Predictions of a model fitted to DFT (not calculations)

ML-r2SCAN meta-GGA run on Cs₃Ta₃Mo₂Rh₂O₁₈ in P2₁, #4 finished: net magnetic moment = 0.000 μB/atom